Estimated by a model fitted to DFT

estimated r²SCAN+rVV10 run on rhombohedral Pt2Te3(0001) with a hexagonal Ti(10-11) overlayer finished: separation work = 2.2 J/m^2
estimated r²SCAN+rVV10 run on tetragonal CuAu(001) with a tetragonal Mn2Au(001) overlayer finished: separation work = 3.05 J/m^2
estimated r²SCAN+rVV10 run on orthorhombic V2MoO8(010) with a cubic LiBr(110) overlayer finished: separation work = 0.55 J/m^2
estimated r²SCAN+rVV10 run on Pm-3m HfIr3(111) on P4/nmm PrOCl(001) (remark: this method failed a lab check: work of separation) finished: separation work = 0.79 J/m^2
estimated r²SCAN+rVV10 run on C15 NdPt2(110) with a hexagonal AlB2(0001) overlayer finished: separation work = 3.62 J/m^2
estimated r²SCAN+rVV10 run on cubic LuMg(100) with a cubic Sc3InN(110) overlayer finished: separation work = 2.16 J/m^2
estimated r²SCAN+rVV10 run on tetragonal Mo2B(211) with a cubic Ca(100) overlayer finished: separation work = 2.31 J/m^2
estimated r²SCAN+rVV10 run on interface between Ca(111) and Mo-terminated SrMoO3(001) (remark: this method has passed no lab check, and failed one on pairs that react) finished: ideal work of separation (W_sep) = 2.15 J/m^2
estimated r²SCAN+rVV10 run on orthorhombic IrGe(001) with a cubic CoAl(100) overlayer finished: separation work = 4.38 J/m^2
estimated r²SCAN+rVV10 run on monoclinic TiO(001) with an orthorhombic NiGe(101) overlayer finished: separation work = 2.35 J/m^2
estimated r²SCAN+rVV10 run on palmierite-type Ba3P2O8(0001) with a monoclinic TaTe2(20-1) overlayer (remark: this method failed a lab check: work of separation) finished: separation work = 0.32 J/m^2
estimated r²SCAN+rVV10 run on interface between Ti(0001) and rutile-type SiO2(110) (remark: this method failed a lab check: a work of adhesion's change between two substrates) finished: ideal work of separation (W_sep) = 2.5 J/m^2
estimated r²SCAN+rVV10 run on F-43m GaAs(111)A on Fd-3m Si(111) finished: separation work = 1.91 J/m^2
estimated r²SCAN+rVV10 run on orthorhombic BaAg2(011) with a hexagonal NbN(10-10) overlayer finished: separation work = 1.53 J/m^2
estimated r²SCAN+rVV10 run on monoclinic SrAl4O7(100) with a grossite CaAl4O7(100) overlayer finished: separation work = 2.43 J/m^2
estimated r²SCAN+rVV10 run on Pm-3m CuAu3(111) on Fm-3m Co2MnGe(100) finished: separation work = 3.18 J/m^2
estimated r²SCAN+rVV10 run on tetragonal BaWO4(001) with a cubic FeNi3(100) overlayer (remark: this method failed a lab check: work of separation) finished: separation work = 1.11 J/m^2
estimated r²SCAN+rVV10 run on tetragonal MnO2(100) with a cubic GeTe(100) overlayer finished: separation work = 0.96 J/m^2
estimated r²SCAN+rVV10 run on rhombohedral La4Ti3O12(0001) with a tetragonal NbTe4(111) overlayer (remark: this method failed a lab check: work of separation) finished: separation work = 0.41 J/m^2
estimated r²SCAN+rVV10 run on orthorhombic CsCuO(100) with a scheelite-type ZrGeO4(001) overlayer finished: separation work = 0.74 J/m^2
estimated r²SCAN+rVV10 run on Im-3m Cs(100) on P4/nmm BaZrN2(001) (remark: this method failed a lab check: work of separation) finished: separation work = 0.24 J/m^2
estimated r²SCAN+rVV10 run on rhombohedral Sb2TeSe2(0001) with an orthorhombic BaAu2P4(111) overlayer finished: separation work = 0.6 J/m^2
estimated r²SCAN+rVV10 run on tetragonal Bi2O2Se(112) with a tetragonal TiH2(101) overlayer (remark: this method failed a lab check: work of separation) finished: separation work = 1.25 J/m^2
estimated r²SCAN+rVV10 run on cubic ZnSe(110) with an orthorhombic YGe3(021) overlayer (remark: this method failed a lab check: work of separation) finished: separation work = 0.84 J/m^2
estimated r²SCAN+rVV10 run on monoclinic Ag2ZnSiO4(010) with an orthorhombic Cu3Sn(100) overlayer (remark: this method failed a lab check: work of separation) finished: separation work = 1.35 J/m^2
estimated r²SCAN+rVV10 run on cubic Cs2PbCl6(111) with a tetragonal TaO2(100) overlayer (remark: this method failed a lab check: work of separation) finished: separation work = 0.28 J/m^2
estimated r²SCAN+rVV10 run on cubic CoSi2(111) with a D0a TaNi3(001) overlayer finished: separation work = 3.99 J/m^2
estimated r²SCAN+rVV10 run on rock-salt KF(100) with a tetragonal Nb3Si2(111) overlayer (remark: this method failed a lab check: work of separation) finished: separation work = 0.56 J/m^2
estimated r²SCAN+rVV10 run on fluorite CaF2(111) with a cubic BaNbO3(111) overlayer (remark: this method failed a lab check: work of separation) finished: separation work = 0.77 J/m^2
estimated r²SCAN+rVV10 run on trigonal CaMg2N2(10-11) with a hexagonal NbN(10-10) overlayer (remark: this method failed a lab check: work of separation) finished: separation work = 0.99 J/m^2
estimated r²SCAN+rVV10 run on P63/mmc WSe2(0001) on P63/mmc K3P(10-10) finished: separation work = 0.34 J/m^2
estimated r²SCAN+rVV10 run on hexagonal Cr2AlC(10-10) with an orthorhombic FeB(110) overlayer finished: separation work = 2.53 J/m^2